At the ML-r2SCAN+rVV10 and r2SCAN level, Sc(OH)2Cl (space group P21/m) shows an intensity of the strongest IR band of 1153 km/mol.